Estimated by a model fitted to DFT

According to ML-estimated r2SCAN, Fe_Ge + V_Ge complex in the -2 charge state in Ge in Fd-3m (diamond-cubic) has a migration barrier of 1.03 eV.
At the ML-predicted r2SCAN level, Mo_In–V_In pair in the 0 charge state in bixbyite In2O3 shows a rate-limiting migration barrier of 3.16 eV.
At the ML-estimated HSE06 level, Zn(i) in the +1 charge state in HfSiO4 in I41/amd (zircon-type) shows a diffusion barrier of 0.24 eV.
At the ML-predicted HSE06 level, S_O + V_O complex carrying total charge 0 in litharge-type SnO shows an energy barrier for diffusion (excluding formation) of 2.12 eV.
According to ML-predicted r2SCAN, Si-site Ti with an adjacent Si vacancy carrying total charge +1 in Si in Fd-3m (diamond-cubic) has a diffusion barrier of 1.85 eV.
According to estimated r2SCAN, Fe migration by the interstitial mechanism in C in Fd-3m (diamond-cubic, charge +2) has a kinetic barrier to long-range diffusion of 2.18 eV.
According to estimated r2SCAN, the Si_Se–V_Se complex, q = 0 in ZnSe (zinc-blende) has a long-range migration barrier of 1.85 eV.
At the ML-estimated r2SCAN level, interstitial Sn carrying total charge +2 in YOF (rhombohedral) shows a rate-limiting migration barrier of 1.96 eV.
According to estimated r2SCAN, interstitial Te, q = +6 in La2O3 in P-3m1 (hexagonal) has a hopping barrier for long-range diffusion of 2.36 eV.
At the ML-estimated r2SCAN level, the interstitial Cr atom, q = +3 in GeO2 in P42/mnm (rutile) shows a migration barrier of 1.32 eV.
At the surrogate r2SCAN level, Ge migration by the interstitial mechanism in ZrSiO4 in I41/amd (zircon-type, charge +2) shows a migration barrier of 0.6 eV.
At the estimated HSE06 level, Se on the N site paired with a N vacancy, q = +2 in Si3N4 in P63/m (β-phase) shows a kinetic barrier to long-range diffusion of 5.16 eV.
According to ML-HSE06, interstitial Y [+3] in GaN (wurtzite) has a hopping barrier for long-range diffusion of 1.63 eV.
According to estimated r2SCAN, Pt on interstitial sites [+2] in bulk 2H-WSe2 has a hopping barrier for long-range diffusion of 1.29 eV.
According to surrogate r2SCAN, Cr atom at an interstitial site, q = +1 in β-Ga2O3 has a kinetic barrier to long-range diffusion of 0.39 eV.
At the surrogate HSE06 level, the Cr_C–V_C complex, q = -1 in 4H-SiC shows a migration energy of 4.33 eV.
At the ML-estimated r2SCAN level, Ca on Ga moving with a neighbouring V_Ga, q = -4 in GaSb in F-43m (zinc-blende) shows a migration barrier of 2.14 eV.
At the ML-r2SCAN level, Al interstitial carrying total charge +1 in InGaAs2 in P-4m2 (ordered zinc-blende) shows a diffusion barrier of 0.95 eV.
At the ML-estimated r2SCAN level, Lu_Zr with a neighbouring V_Zr in charge state -5 in monoclinic ZrO2 shows a hopping barrier for long-range diffusion of 2.6 eV.
At the ML-r2SCAN level, Br on interstitial sites in the -1 charge state in BAs (zinc-blende) shows a hopping barrier for long-range diffusion of 1.51 eV.
At the estimated HSE06 level, As(i) carrying total charge +1 in HfO2 in P21/c (monoclinic) shows a migration barrier of 2.81 eV.
According to estimated r2SCAN, Te in interstitial configuration in charge state +6 in SrTiO3 (tetragonal) has a diffusion barrier of 2.73 eV.
At the ML-predicted r2SCAN level, Sr migration by the interstitial mechanism in InP in F-43m (zinc-blende, charge +2) shows a long-range migration barrier of 1.35 eV.
According to ML-estimated HSE06, mobile interstitial Ti, q = +1 in CdTe in F-43m (zinc-blende) has a hopping barrier for long-range diffusion of 1.09 eV.